In place of calculations or measurements, all entries below give a machine-learned model's estimate of what the named method would yield. Some random noise has been added.

Entry for Na on Si's site next to interstitial Hf in diamond cubic Si (Fd-3m): surrogate HSE06 binding energy for neutral pair from neutral constituents (positive means attraction) = 3.2 eV.
Surrogate HSE06 puts the binding energy E_b for neutral defects (isolated defects minus complex) for the Nb_Si–Zn_i complex in Si at 3.3 eV.
In surrogate HSE06, the sequential binding energy (energy with which the preformed neutral cluster holds one further neutral interstitial) associated with a vacant site bordered by two Bi in substitutional positions in diamond-cubic Ge (Fd-3m) after capturing a single Mo interstitial is 1.9 eV.
Next is a single P3V defect in Si with the Zr interstitial attached, where surrogate HSE06 puts the interstitial binding energy (relative to the existing neutral cluster and a distant neutral interstitial, positive if bound) at 2.88 eV.
What does surrogate HSE06 give for the interstitial trapping energy (energy before capture minus energy after, neutral charge states throughout) of an extra Hf atom between lattice sites held at a vacancy whose nearest neighbours include one C in diamond-cubic Ge (Fd-3m)? 5.1 eV.
What does surrogate HSE06 give for the binding energy (isolated defects minus complex) for neutral defects of the (Li_Ge–Pd_Ge) defect complex in zinc blende SiGe (F4̄3m, cubic, ordered alloy structure)? 1.0 eV.
Evaluating the Eb (neutral pair from neutral constituents, isolated defects minus complex) for O_Si–Au_i in zinc-blende Si0.5Ge0.5 (F-43m, No. 216, ordered alloy phase) with surrogate HSE06 gives 2.0 eV.
The short answer is that the surrogate HSE06 attachment energy (one extra neutral interstitial joining a neutral cluster, positive if bound) for the Cr interstitial trapped by a vacancy whose nearest neighbours include three C in diamond cubic elemental silicon (Fd-3m) is 2.8 eV.
The surrogate HSE06 data give the binding energy (positive if they attract) (between neutral defects) for Be on Ge's site next to Br on Si's site in zinc-blende SiGe (F-43m, an ordered alloy) as 2.43 eV.
Next is a complex of tungsten at an interstitial site and zirconium at an interstitial site in zinc-blende Si0.5Ge0.5 (alloy in an ordered configuration), where surrogate HSE06 puts the binding energy (> 0 is attractive) for neutral pair from neutral constituents at about 0.70 eV.
For the binding energy of the complex for neutral pair from neutral constituents (> 0 is attractive) for Au at an interstitial site paired with B at an interstitial site in zinc-blende GeSi (F-43m, cubic, chemically ordered alloy), the surrogate HSE06 value is about 2.0 eV.
In this work, the binding energy Eb (neutral defects, > 0 is attractive) for a fluorine–nickel defect pair (F_Si–Ni_i) in silicon-I at the surrogate HSE06 level is about 2.40 eV.
